Machine-learning estimates, not calculations

## P63/mmc V2GaC(10-10) on R-3m KSmS2(10-14)
surrogate r²SCAN+rVV10 results
remark: this method failed a lab check: work of separation
work of separation: 0.72 J/m²